Surrogate-model predictions

Compound & Functional & Remark & Work of separation [J/m²] \\
\hline
Nb$_{3}$Sn(100) (Pm$\bar{3}$n)/Ni$_{3}$Sn$_{4}$(20$\bar{1}$) (C2/m) & ML-predicted r2SCAN+rVV10 & - & 3.19 \\
Y$_{2}$BiO$_{2}$(103) (I4/mmm)/Te(10$\bar{1}$0) (P3$_{1}$21) & ML-predicted r2SCAN+rVV10 & this method failed a lab check: work of separation & 0.69 \\
Nb$_{2}$Se(001) (C2/m)/Ni$_{2}$Si(101) (Pnma) & ML-predicted r2SCAN+rVV10 & - & 1.99 \\
R-3c Zr3O(0001) on Pm-3m TmAu(110) & ML-predicted r2SCAN+rVV10 & - & 2.98 \\
HfSi$_{2}$(021) (Cmcm)/Tm(10$\bar{1}$0) (P6$_{3}$/mmc) & ML-predicted r2SCAN+rVV10 & - & 3.31 \\
NiAl(110) (Pm$\bar{3}$m)/NdGa$_{2}$(0001) (P6/mmm) & ML-predicted r2SCAN+rVV10 & - & 2.69 \\
Ni$_{3}$N(11$\bar{2}$1) (P6$_{3}$22)/NaCl(100) (Fm$\bar{3}$m) & ML-predicted r2SCAN+rVV10 & this method failed a lab check: work of separation & 0.51 \\
Ni$_{3}$Sn$_{4}$(100) (C2/m)/SrHg(100) (Pm$\bar{3}$m) & ML-predicted r2SCAN+rVV10 & - & 2.06 \\